Approximate values from a learned model for known or invented materials (not first-principles results):

Sr3Nb in contact with a-SiO2 | ML-DFT-r2SCAN (remark: a learned potential made the glass) | work of separation with slabs frozen at the interface geometry: 3.0 J/m²
Ba2AgCuSe2F2 (P-4m2) | ML-DFT-HSE06 | optical dielectric constant: 4.9
amorphous Ta47Al32Nb13S8 oxide | ML-r2SCAN with HSE06's shift (remark: a learned potential made the glass; this method failed a lab check) | predicted optical band gap Eg from the Tauc plot: 4.6 eV
Ni16Pt15RhGe7Si24B (P1) | ML-DFT-r2SCAN | predicted electronic band gap: 0.0 eV
LaAl0.5Lu0.5O3/LaAl0.25Sc0.75O3 interface grown on LaGa0.5Y0.5O3(001) | an ML model of a dielectric-dependent hybrid with spin–orbit coupling (remark: this method failed a lab check) | CBO (LaAl0.25Sc0.75O3 − LaAl0.5Lu0.5O3): -0.4 eV
Ga6O3N4 (P63/mmc) | ML-DFT-r2SCAN | static dielectric constant ε0: 11
AgBiSe2(001) slab (Pnma) | ML-r2SCAN+rVV10 | VBM depth below vacuum: 5.7 eV
trigonal ZrTe2 (0001)/C-type Ho2O3 (110) interface | ML-r2SCAN+rVV10 (remark: this method failed a lab check) | work of separation per unit area: 0.4 J/m²
Nb (Im-3m), dilute Ga solute | ML-DFT-r2SCAN | E_sol relative to the pure solute element: -0.8 eV
amorphous Sr63Zr27Y10 oxide | ML-r2SCAN+rVV10 (remark: a learned potential made the glass) | Young's modulus E: 70 GPa
Au (001) on CaO (110) | ML-r2SCAN+rVV10 (remark: this method failed a lab check) | interface separation energy: 1.4 J/m²
stack of two LuCl(SeH)2 monolayers | ML-r2SCAN+rVV10 (remark: this method failed a lab check) | separation energy per unit area: 0.40 J/m²